ML estimates (not calculations)

Within ML-r2SCAN+rVV10, the (101) face of Ca3AlAs3 (Cmce) (from the bulk band edges) is found to have an E_vac − E_VBM of 3.71 eV.
Within ML-r2SCAN, Ti in dilute solid solution in Sn (I41/amd) is found to have a dissolution energy from the elemental solute of 0.63 eV.